ML-DFT (PBEsol) gives the (110) facet of cubic Rb7O2(AsO4) (P213) a VBM depth below vacuum of 2.14 eV.
ML-DFT (r2SCAN) predicts that the (103) surface of Be6Ga2Se9 (P-4n2) has a VBM depth below vacuum of 6.09 eV.